Properties predicted by machine learning for real and hypothetical materials:

When CsKLi6Si2O8 (space group C2/m, No. 12) is calculated with ML-r2SCAN+SOC, the coefficient α of the SOC-induced valence-band spin splitting is 0.0000 eV Å.

When Ag2MgGeSe3S (space group Cm) is calculated with ML-r2SCAN+SOC, the coefficient α of the SOC-induced valence-band spin splitting is 0.2007 eV Å.

We ran ML-r2SCAN+SOC on Na3CaTaPbSe6 (space group C2, No. 5) and found that its coefficient α of the SOC-induced valence-band spin splitting is 0.2463 eV Å.

We ran ML-r2SCAN+SOC on Li2IrAgH6 (space group P-3m1, No. 164) and found that its coefficient α of the SOC-induced valence-band spin splitting is 0.0000 eV Å.

We ran ML-r2SCAN+SOC on Cs2In7SeCl11 (space group P21, No. 4) and found that its coefficient α of the SOC-induced valence-band spin splitting is 0.1026 eV Å.

When Zr2Zn9C2Se3O14 (space group P1, No. 1) is calculated with ML-r2SCAN+SOC, the coefficient α of the SOC-induced valence-band spin splitting is 0.0906 eV Å.

We ran ML-r2SCAN+SOC on Sb22H30Cl4N8Pd (space group P-1, No. 2) and found that its coefficient α of the SOC-induced valence-band spin splitting is 0.0000 eV Å.

We ran ML-r2SCAN+SOC on SbPSe4 (space group P21/m) and found that its coefficient α of the SOC-induced valence-band spin splitting is 0.0000 eV Å.

When TlS3 (space group P21/m, No. 11) is calculated with ML-r2SCAN+SOC, the coefficient α of the SOC-induced valence-band spin splitting is 0.0000 eV Å.

When Pb2MnCl6 (space group C2/m, No. 12) is calculated with ML-r2SCAN+SOC, the coefficient α of the SOC-induced valence-band spin splitting is 0.0000 eV Å.

We ran ML-r2SCAN+SOC on Se10H12CuN2O8S2 (space group P21/c, No. 14) and found that its coefficient α of the SOC-induced valence-band spin splitting is 0.0000 eV Å.

When CuTaO3 (space group C2/m) is calculated with ML-r2SCAN+SOC, the coefficient α of the SOC-induced valence-band spin splitting is 0.0000 eV Å.

We ran ML-r2SCAN+SOC on Na2Cr2O7 (space group C2/m, No. 12) and found that its coefficient α of the SOC-induced valence-band spin splitting is 0.0000 eV Å.

We ran ML-r2SCAN+SOC on Sr2SiSe4 (space group P21/c, No. 14) and found that its coefficient α of the SOC-induced valence-band spin splitting is 0.0000 eV Å.

We ran ML-r2SCAN+SOC on SnH4 (space group Cmce, No. 64) and found that its coefficient α of the SOC-induced valence-band spin splitting is 0.0000 eV Å.

When YI3 (space group P63/mmc, No. 194) is calculated with ML-r2SCAN+SOC, the coefficient α of the SOC-induced valence-band spin splitting is 0.0000 eV Å.